Rough figures, taken from calculations and perturbed at random.

Approximate r2SCAN predicts the migration energy barrier Em parallel to the (0 0 1) plane for gold interstitial migration in hexagonal BN (#194, hexagonal, singly positive) to be 0.0 eV.
The short answer is that the approximate HSE06 [0 0 1] migration barrier for potassium interstitial migration in tetragonal TiO2 (titanium oxide) (#136, rutile, singly positive) is about 1.17 eV.
In the approximate r2SCAN description of titanium interstitial migration in orthorhombic YF3 (yttrium fluoride) (#62, orthorhombic, net charge +4), the [0 1 0] migration barrier is 1.32 eV.
System: Au migration by the interstitial mechanism in Cu2O (Pn-3m, cuprite, charge +1) (remark: The lowest form's or the saddle's largest moves, in the smaller cell and then in HSE06, add up to over 0.8 Å, so HSE06's value is less sure); functional: approximate r2SCAN; Em (3D): 0.46 eV.
Within approximate HSE06, the Em (3D) for indium interstitial migration in cubic Sc2O3 (scandium oxide) (#206, bixbyite, triply positive) comes to 1.32 eV.
Checked the approximate r2SCAN Em (3D) for calcium interstitial migration in tetragonal SrTiO3 (strontium titanium oxide) (#140, tetragonal, doubly positive) and got about 1.15 eV.
The approximate r2SCAN functional places the Em (3D) for tin interstitial migration in ZnTe (zinc telluride) (doubly positive) at about 1.00 eV.
For migration of the Ta(Ge)–Va(Ge) pair in tetragonal GeO2 (#136, rutile, triply negative), the approximate r2SCAN [0 0 1] migration barrier is 4.2 eV.
Entry for arsenic interstitial migration in hexagonal WSe2 (tungsten selenide) (#194, bulk 2H, singly positive, unpaired electrons: 2) (remark: r2SCAN's barrier changed by -0.17 eV from the smaller supercell to the larger, so it may not be converged in the cell's size): approximate r2SCAN migration energy barrier Em parallel to the (0 0 1) plane = about 0.1 eV.
Applied to calcium interstitial migration in cubic Cu2O (copper oxide) (#224, cuprite, doubly positive), approximate HSE06 gives the Em (3D) as about 0.13 eV.
The entry for copper interstitial migration in tetragonal TiO2 (titanium oxide) (#136, rutile, doubly positive, unpaired electrons: 1) records the approximate HSE06 [0 0 1] migration barrier as 0.34 eV.
System: tantalum interstitial migration in cubic In2O3 (indium oxide) (#206, bixbyite, net charge +5) (remark: In r2SCAN a form with the displaced host atom further from the guest, or the host further rearranged, lies up to 1.2 eV below the lowest compact form); functional: approximate HSE06; Em (3D): about 1.3 eV.
Result for Ag migration by the interstitial mechanism in HfO2 (P21/c, monoclinic, charge +2, unpaired electrons: 1), approximate HSE06 level, migration energy barrier Em parallel to the (1 0 0) plane: 2.79 eV.
Within approximate r2SCAN, the Em (3D) for migration of the Sn(Rh)–Va(Rh) pair in Rh comes to about 1.86 eV.
Entry for hydrogen interstitial migration in tetragonal TiO2 (titanium oxide) (#141, anatase, singly positive): approximate r2SCAN migration energy barrier Em parallel to the (0 0 1) plane = 0.2 eV.
